Q: What does ML-r2SCAN meta-GGA give for Cr$_2$GaSi$_2$ (P4/m, No. 83)?
A: The C66 is 98.5 GPa.

Task: estimate the ML-r2SCAN+rVV10 result for Sr$_8$Al$_2$Ag$_7$Bi$_7$S$_{25}$ (P2$_1$/m, No. 11).
Answer: C66 23.2 GPa